Compound; Symmetry; System; Method; Remark; Result
CaMg2Au2Al2; R-3m; -; ML-r²SCAN; -; −ε1/ε2 at 633 nm 0.94
Ge5Ni; P4/mmm; -; ML-r²SCAN; -; formation enthalpy with spin-orbit coupling 0.09 eV atom⁻¹
Mg8O7S; F-43m; Cl_S center, at the chemical potential limit most favorable to the defect; ML-r²SCAN with HSE06 band edges; further charges may be stable; energy of formation for net charge +1 with the electron chemical potential at the VBM -3.28 eV
BaAlO(BO3); Pccn; -; ML-r²SCAN; -; total integrated IR intensity 5016 km/mol
SrRhAs; P213; -; ML-r²SCAN; -; Re εr at 633 nm wavelength 2.8
Ba7LaAg17F34; P21; -; ML-r²SCAN + SOC; -; valence-band spin-splitting strength αv 0.0965 eV Å
Pa5Ti5B2; P-6m2; -; ML-r²SCAN; -; V/N 18.2 Å³ per atom
KNaBa3Ir8Ge8; P4/nmm; -; ML-r²SCAN+rVV10; -; DOS at the Fermi level 0.297 per eV per atom